Properties predicted by machine learning (not simulated directly).

We ran ML-HSE06 + spin-orbit coupling on the GaAs₀.₂₅P₀.₇₅–In₀.₈₇₅Ga₀.₁₂₅P heterointerface, pseudomorphic on GaAs(001) (remark: this method failed a lab check) and found that its valence-band edge of GaAs₀.₂₅P₀.₇₅ above that of In₀.₈₇₅Ga₀.₁₂₅P is 0.1 eV. We ran ML-HSE06 + spin-orbit coupling on the Mg₀.₀₆₂₅Zn₀.₉₃₇₅O–Mg₀.₁₈₇₅Zn₀.₈₁₂₅O heterointerface, pseudomorphic on GaN(0001) (remark: this method failed a lab check) and found that its valence-band edge of Mg₀.₀₆₂₅Zn₀.₉₃₇₅O above that of Mg₀.₁₈₇₅Zn₀.₈₁₂₅O is 0.1 eV. When the In₀.₈₁₂₅Al₀.₁₈₇₅P–In₀.₇₅Al₀.₂₅As₀.₆₈₇₅P₀.₃₁₂₅ heterointerface, pseudomorphic on InP(001) is calculated with ML-HSE06 + spin-orbit coupling (remark: this method failed a lab check), the valence-band edge of In₀.₈₁₂₅Al₀.₁₈₇₅P above that of In₀.₇₅Al₀.₂₅As₀.₆₈₇₅P₀.₃₁₂₅ is -0.3 eV. We ran ML-HSE06 + spin-orbit coupling on CdS/Zn0.4375Cd0.5625S0.5Te0.5 on CdS0.5Se0.5(110) (remark: this method failed a lab check) and found that its valence-band edge of CdS above that of Zn₀.₄₃₇₅Cd₀.₅₆₂₅S₀.₅Te₀.₅ is -0.9 eV.